At the ML-DFT-r2SCAN level, K9Nb4Ag3Te16 [P2/m] shows an electronic permittivity by r2SCAN of 6.51.
According to ML-DFT-r2SCAN, a V3W/a-HfO2 gate stack (remark: a learned potential made the glass) has a unrelaxed work of separation of 3.48 J/m².
At the ML-DFT-r2SCAN level, Cd4 Pr2 Sn1 [P4/nmm, tetragonal] shows a formation energy of -0.48 eV per atom.
According to ML-DFT-r2SCAN, O/Si site exchange in O9 Ra1 Si4 [P-6c2, hexagonal] (charge: 0) has an energy to exchange two nearby atoms of 10.80 eV.
According to ML-DFT-r2SCAN, the (001) facet of Cs2Mo2O7 (dicesium dimolybdate) [P-1, triclinic] has an ionization energy of 6.60 eV.
At the ML model of the study of a defect (r2SCAN+rVV10, against HSE06's band edges) level, molybdenum incorporated on the tungsten sublattice in WS2 (tungsten(IV) sulfide) [P6_3/mmc, hexagonal] (remark: further charges may be stable) shows a defect's formation energy in mid-gap, under the growth that favours it of -0.07 eV.
At the ML-DFT-r2SCAN level, the Bi6 Mn6 Pd3 Zn1 (0001) surface [P3m1, trigonal] shows a surface energy of 0.53 J/m².
At the ML-r2SCAN+rVV10 level, Cu2 N2 Se1 Sn1 [P-4m2, tetragonal] shows a bulk modulus of 117 GPa.
At the ML-DFT-r2SCAN level, Al1 Mo4 V5 [C2/m, monoclinic] shows a shear modulus of 75 GPa.
According to ML-r2SCAN+rVV10, Pd6 Pt5 Sn9 Tb3 Te16 [Cmmm, orthorhombic] (remark: 4f levels left out) has a predicted band gap of 0.00 eV.
At the ML-r2SCAN+rVV10 level, P-4m2 HgCdTe2(112) [zincblende (110)] on Fm-3m BaO(100) (remark: this method failed a lab check) shows a work of separation of 0.41 J/m².
According to ML-HSEsol, Al2 Be2 Te5 [C2, monoclinic] has a formation energy of -0.51 eV per atom.
At the ML-r2SCAN+rVV10 with HSE06 band edges level, 1L-WSSe (S side down) supported on TaN (100) (remark: this method failed a lab check) shows an electron barrier of 0.42 eV.
According to ML-RPBE, the Al2 N4 Ta9 (10-12) surface [P-3c1, trigonal] has an adsorption energy of O by RPBE of -2.43 eV.
According to an ML model of a dielectric-dependent hybrid with spin–orbit coupling, SrSnO3/CaHf0.75Ge0.25O3 on LaGaO3(001) (remark: this method failed a lab check) has an electron barrier from the first layer into the second of 2.32 eV.
At the ML-r2SCAN+rVV10 level, ordered HfSe0.5S1.5 [P-3m1, trigonal] shows a shear modulus of 25.3 GPa.